Compound, Symmetry, Method, Result
BaHgPb, C2/m, ML-r²SCAN, unscreened plasma frequency 2.59 eV
SrZn4B2, I4/mmm, ML-r²SCAN, unscreened plasma frequency 4.92 eV
Ca2HfN4Ta, P2/m, ML-r²SCAN, unscreened plasma frequency 4.53 eV
Al6Si2Y, P-62m, ML-r²SCAN, unscreened plasma frequency 5.40 eV
GeMg2Rh3, P-3m1, ML-r²SCAN, unscreened plasma frequency 4.70 eV
CHfPTa, P-3m1, ML-r²SCAN, unscreened plasma frequency 3.18 eV
ScIr2Si2, I4/mmm, ML-r²SCAN, unscreened plasma frequency 4.53 eV
Au2La2SiSn, P3m1, ML-r²SCAN, unscreened plasma frequency 1.60 eV
AlCa2Si7, P-4m2, ML-r²SCAN, unscreened plasma frequency 5.51 eV
MgNiPdSb, P4/nmm, ML-r²SCAN, unscreened plasma frequency 5.35 eV
CoNiCuGe, F-43m, ML-r²SCAN, unscreened plasma frequency 5.22 eV
LaIrGaO, P4/nmm, ML-r²SCAN, unscreened plasma frequency 3.47 eV
Pt6TbZr, Fm-3m, ML-r²SCAN, Drude plasma frequency calculated with r2SCAN 4.25 eV
Hf2Se5, R-3m, ML-r²SCAN, unscreened plasma frequency 2.14 eV
Bi10Er5Ti7, Pmmn, ML-r²SCAN+rVV10, unscreened plasma frequency 1.90 eV
C4MgP6Ti2V18, Pmm2, ML-r²SCAN, unscreened plasma frequency 2.20 eV
Zr3CoAg, Fmmm, ML-r²SCAN, unscreened plasma frequency 2.51 eV
BeLi, Fd-3m, ML-r²SCAN, Drude plasma frequency calculated with r2SCAN 7.51 eV
Al4CaNiPd2, R-3m, ML-r²SCAN, unscreened plasma frequency 5.20 eV
AuPdV, C2/m, ML-r²SCAN, unscreened plasma frequency 2.95 eV
AuZr2, Pmmn, ML-r²SCAN, unscreened plasma frequency 3.10 eV
Sc5HfSi4, P4/mmm, ML-r²SCAN, unscreened plasma frequency 2.99 eV
GaSbSc2, I-4m2, ML-r²SCAN, unscreened plasma frequency 3.21 eV
Ga2Rh2Y, P4/nmm, ML-r²SCAN, unscreened plasma frequency 4.13 eV
La8CoRuGe2, P2/m, ML-r²SCAN, unscreened plasma frequency 2.08 eV
AlHfNbZr, Amm2, ML-r²SCAN, unscreened plasma frequency 3.61 eV
Al2NbPd7Ru, Imm2, ML-r²SCAN, unscreened plasma frequency 3.31 eV
La2N5YZr2, P222_1, ML-r²SCAN, unscreened plasma frequency 3.73 eV
Ag6Pt8Rh5Sr, P-3m1, ML-r²SCAN, unscreened plasma frequency 4.31 eV
In3Lu, Pm-3m, ML-r²SCAN, unscreened plasma frequency 6.80 eV
Ag2FeZr6, P-62m, ML-r²SCAN, unscreened plasma frequency 2.72 eV
Bi4Pd3Sr2, Fmmm, ML-r²SCAN+rVV10, unscreened plasma frequency 3.05 eV